Output of a DFT surrogate for real and hypothetical materials (not calculations).

When Ac2WO6 (space group Pca2_1) is calculated with ML-DFT-r2SCAN (remark: without LO-TO splitting), the top zone-centre optical mode is 867 cm-1.
We ran ML-DFT-r2SCAN on LiBN2H6 (space group P21/c) (remark: without LO-TO splitting) and found that its top zone-centre optical mode is 3461 cm-1.
When RaCaMgSbP (space group Cmc21) is calculated with ML-r2SCAN+rVV10 (remark: without LO-TO splitting), the top zone-centre optical mode is 299 cm-1.
We ran ML-r2SCAN+rVV10 on CuSe2O5 (space group C2/c) (remark: without LO-TO splitting) and found that its top zone-centre optical mode is 868 cm-1.